Neural-network predictions for known or invented materials (not calculations):

compound  symmetry  functional  remark  result
HfZrO4  I41md  ML-r2SCAN meta-GGA  without LO-TO splitting  top zone-centre optical mode 783 cm^-1
CaSnSiO5(100)  #15  ML-r2SCAN meta-GGA  -  E_vac − E_VBM 6.70 eV
amorphous 61.6HfO2-16.3La2O3-22.1TiO2 (mol%)  -  ML-r2SCAN+rVV10  a learned potential made the glass  elastic modulus 117 GPa
yttrium(0001)/Sr-terminated strontium zirconate (101) (orthorhombic perovskite structure) interface  -  ML-r2SCAN+rVV10  this method failed a lab check  ideal work of separation (W_sep) 1.41 J/m²